Approximate values: calculated results with some random noise added.

Method: approximate HSE; property: ε(2+/4+) − Ev; structure: N on O's site in monoclinic HfO2 (P21/c); value: about 0.89 eV.
Density functional theory with approximate HSE puts the ε(-/0) − Ev for the O_i-B_Si complex in β-Si3N4 (P6_3/m) (remark: B_Si–O_i(0) can rearrange into a lower defect; B_Si–O_i can rearrange into a lower defect) at 1.1 eV.
Note that the approximate r²SCAN ε(0/+) − Ev for the Ti_Al-Sc_Al complex in wurtzite AlN (P6_3mc) is 3.2 eV.
The approximate HSE data give the ε(+/2+) − Ev for the V_C-O_C complex in 4H-SiC (P6_3mc) as about 1.1 eV.
For O on N's site next to Si on N's site in β-Si3N4 (P63/m), we find the approximate PBE0 ε(-/0) − Ev to be about 4.70 eV.
Using approximate HSE, we find that the ε(2-/0) − Ev for O_i in ZnGaInO4 (P2/m, ordered alloy phase) is about 2.70 eV.
We consider the V_S-Cl_S complex in tungstenite (WS2) (P6_3/mmc), for which the approximate HSE ε(0/+) − Ev is about 0.6 eV.
